Learned estimates of DFT results for materials that may not exist (not first-principles results).

With ML-r²SCAN with HSE06 band edges, we obtain for Ca_Hg in HgBeSe2 (space group I-42d) (growth conditions giving the lowest defect formation energy) (remark: further charges may be stable) a formation energy (EF = Eg/2) of 0.9 eV.
With ML-r²SCAN, we obtain for a crystalline Hf3VN4 electrode on a-SiO2 (remark: a learned potential made the glass; this method failed a lab check) a gate electrode EWF of 4.7 eV.
With ML-r²SCAN, we obtain for NaAl3SiAs2 (space group P3m1) a r2SCAN high-frequency relative permittivity of 9.
With ML-r²SCAN+D3, we obtain for amorphous As30Se64Si6 (remark: a learned potential made the glass) an estimated Eg excluding tail states of 1.8 eV.